Machine-learning estimates for known or invented materials:

With ML-r²SCAN, we obtain for Na4Ga3Te3O12(BH4) (space group P-43n) (remark: without LO-TO splitting) a maximum zone-center phonon frequency (no LO-TO splitting) of 3002 cm-1. Calculations on the (111) surface of Ti6Co7Al16 (space group Fm-3m) with ML-r²SCAN yield a surface energy per unit area of 2.00 J/m². Calculations on Ce2Ag2PoTeSe2 (space group R-3m) with ML-r2SCAN+rVV10 yield a predicted band gap of 0.74 eV. With ML-GW (G0W0@r2SCAN), we obtain for Mg2Ga2PN5 (space group P-4m2) a predicted band gap of 3.54 eV. With ML-r2SCAN+rVV10, we obtain for glassy Mg29As5Te17Se49 (remark: a learned potential made the glass) a Young's modulus E of 31.1 GPa. With ML-r²SCAN, we obtain for SmCuW2O8 (space group P-1) an average electron effective mass of 2.29 mₑ. Calculations on the interface between a-Ta0.9Si0.1O2.45 and AlGaAs2 with ML-r2SCAN with hybrid band edges (remark: a learned potential made the glass; this method failed a lab check) yield a ΔEc (Ta0.9Si0.1O2.45 relative to AlGaAs2) of 0.39 eV. With ML-r2SCAN+rVV10, we obtain for the (211) surface plane of strontium manganese arsenide Sr2MnAs2 (space group Ibam) (from the bulk band edges) an ionization energy of 3.25 eV.